# Predictions of a model fitted to DFT for materials that may not exist

Calculations on Th<sub>2</sub>O(AsO<sub>4</sub>)<sub>2</sub> (Cmce, No. 64) with ML-DFT (r2SCAN) yield a highest infrared intensity among the vibrational modes of 2175 km/mol. With ML-DFT (r2SCAN), we obtain for PaCo<sub>3</sub>Ir<sub>2</sub>W intermetallic (P-3m1, No. 164) a light transmittance τ<sub>v</sub> of a 10 nm layer of 13.6 %.